Mg3RhNb in I4mm by ML-DFT (r2SCAN) (remark: without LO-TO splitting) => ω_max(Γ) 325 cm^-1
PtZnSi in R-3m, (11-23) surface by ML-DFT (r2SCAN) => workfunction 4.63 eV